A fitted model's guesses for real and hypothetical materials (not first-principles results).

tetragonal Ba2MoO6Tl (I4/mmm, no. 139) by ML-r²SCAN+U -> largest atomic moment 0.51 μB